Machine-learning estimates, not calculations

monoclinic ZrO2, pair made of O-site I and a vanadium interstitial defect; ML-predicted HSE06; pairing energy for I_O^+1 + vanadium_i^+3 -> (I_O-vanadium_i)^+4 (positive = bound): -0.24 eV
4H-SiC (space group P63mc), In substituting for Si directly beside a vacancy on the C sublattice; surrogate HSE06; equilibrium binding energy at the valence band's top: 2.19 eV
monoclinic HfO2, substitutional P on the Hf sublattice beside Al at a Hf site; ML-HSE06; binding energy for Al_Hf(0) + P_Hf(+1) → Al_Hf–P_Hf(+1): 0.7 eV
hexagonal GaN, one Cu atom in place of a host Ga atom adjacent to the C_Ga substitutional defect; surrogate HSE06; binding energy (attraction positive) for C_Ga(+1) + Cu_Ga(-2) → C_Ga–Cu_Ga(-1): 1.32 eV
2H-WS2 (space group P63/mmc), Ag_W-Y_W pair; ML-estimated HSE06; pair binding energy for a Fermi level at the valence band's top: 0.99 eV
molybdenite (MoS2) (space group P63/mmc), extra, interstitial fluorine atom paired with a hydrogen interstitial; estimated HSE06; binding energy (positive if they attract) (F_i(-1) + H_i(+1) → F_i–H_i(0)): 0.95 eV
α-quartz SiO2, extra Si atom between lattice sites adjacent to substitutional S on the O site; estimated HSE06; binding energy at E_F = mid-gap: 0.61 eV
silicon, Zn substituting for Si and the N_i defect side by side; ML-predicted HSE06; binding energy at E_F = mid-gap: 1.57 eV
wurtzite ZnO, Ag at a site normally held by Zn and the Lu_Zn substitutional defect on neighbouring sites; estimated HSE06; binding energy evaluated at the conduction band's bottom: 0.55 eV
alpha-Al2O3, In_Al-Cr_i complex; ML-estimated HSE06; binding energy, neutral complex from neutral partners: 0.42 eV
w-AlN, complex of Al substituting for N and Be substituting for Al; ML-HSE06; binding energy (positive if they attract) (Al_N(+1) + Be_Al(-1) → Al_N–Be_Al(0)): 1.8 eV
zinc-blende CdTe, vacancy on the Te sublattice paired with Sn occupying one Cd site at nearest-neighbour distance; ML-estimated HSE06; charge-conserving binding energy for Sn_Cd(0) + v_Te(0) → Sn_Cd–v_Te(0): 0.88 eV
HfZrO4 (space group Pc), Fe occupying one Zr site and one Y atom in place of a host Hf atom side by side, an ordered alloy; ML-estimated HSE06; fixed-charge binding energy for Fe_Zr(-1) + Y_Hf(-1) → Fe_Zr–Y_Hf(-2): -0.06 eV
B1 MgO, Nb_Mg-Be_i pair; ML-estimated HSE06; binding energy of the complex formed via Nb_Mg(0) + Be_i(+2) → Nb_Mg–Be_i(+2): 0.51 eV
zinc-blende SiGe, nearest-neighbour pair of a single Al atom replacing Ge and a single Ga atom replacing Si, an ordered alloy; estimated HSE06; association energy for Al_Ge(-1) + Ga_Si(-1) + h⁺ → Al_Ge–Ga_Si(-1): -0.18 eV
zinc-blende GaAs, Be on the Ga site next to F on the As site; ML-HSE06; energy lowering upon pairing, Be_Ga(-1) + F_As(0) → Be_Ga–F_As(-1): 0.52 eV